Properties predicted by machine learning for real and hypothetical materials (not first-principles results)

## WC-type MoP (0001)/cubic ZrIr3 (100)
ML-r²SCAN+rVV10 results
contact potential: -0.8 eV

## C2/c Cu6Sn5(100) on P42/mnm RuO2(110)
ML-r²SCAN+rVV10 results
contact potential: -1.1 eV

## I4/mmm In(101) on P42/mnm RuO2(100)
ML-r²SCAN+rVV10 results
contact potential: -1.9 eV

## δ-NbN (100)/tetragonal Nb5Si3 (101)
ML-r²SCAN+rVV10 results
contact potential: -0.8 eV

## hexagonal NbSe2 (0001)/tetragonal TiAl3 (001)
ML-r²SCAN+rVV10 results
contact potential: 1.4 eV

## tetragonal Y2BiO2 (103)/orthorhombic CaAg (001)
ML-r²SCAN+rVV10 results
contact potential: 0.8 eV

## Fd-3m YIr2(111) on Pm-3m ScPd3(111)
ML-r²SCAN+rVV10 results
contact potential: -0.9 eV

## hexagonal Ru7B3 (11-20)/cubic YIr2 (110), coincidence cell 3
ML-r²SCAN+rVV10 results
contact potential: 0.4 eV

## TiSi2 (010) [Cmcm]/cubic LaMg (100)
ML-r²SCAN+rVV10 results
contact potential: 2.9 eV

## Im-3m Na(110) on Fm-3m Au(111)
ML-r²SCAN+rVV10 results
contact potential: -2.3 eV

## hexagonal TaS2 (0001)/Pu2C3-type Y2C3 (110)
ML-r²SCAN+rVV10 results
contact potential: 3.2 eV

## orthorhombic Ru2Si (001)/pyrite-type CuS2 (100)
ML-r²SCAN+rVV10 results
contact potential: -0.6 eV